Estimates, from a fitted model

For each compound: ML-estimated highest zone-centre phonon frequency [wavenumbers]; ML-estimated Debye temperature [K]
Cs4Ni2O10P2Sr is 1000 280
Fe₃Se₆O₁₁ is 790 280
La2MgO6Pb is 640 388
Hf0.92Zr0.08SiO4 is 1000 621
Mn₁.₉Al₁.₁O₄ is 720 572
MnCl2O6 is 1100 242
Eu2Ge2S7 is 440 242
RbPb2I5 is 120 102